Machine-learning estimates, not calculations

When a hexagonal NbB₂(101̄1)/cubic Ag(100) stack is calculated with ML-r²SCAN+rVV10, the work per unit area to separate the interface into two free surfaces is 2.23 J m⁻².

We ran ML-r²SCAN+rVV10 on a trigonal SiTe₂(101̄0)/cubic MgSe(100) stack (remark: this method failed a lab check: work of separation) and found that its work per unit area to separate the interface into two free surfaces is 0.19 J m⁻².

We ran ML-r²SCAN+rVV10 on a hexagonal Ru(0001)/trigonal SrMg₂N₂(0001) stack (remark: this method failed a lab check: work of separation) and found that its work per unit area to separate the interface into two free surfaces is 1.65 J m⁻².

When a rhombohedral As(0001)/rhombohedral TlBiS₂(101̄4) stack is calculated with ML-r²SCAN+rVV10 (remark: this method failed a lab check: work of separation), the work per unit area to separate the interface into two free surfaces is 0.35 J m⁻².

When a TiSi₂(010) (Cmcm)/cubic Nb₃Ge(100) stack is calculated with ML-r²SCAN+rVV10, the work per unit area to separate the interface into two free surfaces is 4.14 J m⁻².

We ran ML-r²SCAN+rVV10 on Sr(111) on HfSi(210) (FeB structure) (remark: this method has passed no lab check, and failed one on pairs that react) and found that its reversible work per unit area to separate the interface into two free surfaces is 1.6 J m⁻².

When a hexagonal Zr₂InN(0001)/cubic Si(111) stack is calculated with ML-r²SCAN+rVV10 (remark: this method failed a lab check: work of separation), the work per unit area to separate the interface into two free surfaces is 3.62 J m⁻².

When a cubic Ir(111)/tetragonal Pd₄Se(001) stack is calculated with ML-r²SCAN+rVV10, the work per unit area to separate the interface into two free surfaces is 3.78 J m⁻².